A fitted model's guesses for known or invented materials (not calculations).

We ran ML-r2SCAN on YTiNb (space group #129) and found that its σ$_{abs}$/V for a small spherical nanoparticle in water at λ = 700–1350 nm is 4.69 μm²/μm³. We ran ML-r2SCAN on ScMgY (space group P4/nmm) and found that its σ$_{abs}$/V for a small spherical nanoparticle in water at λ = 700–1350 nm is 5.38 μm²/μm³.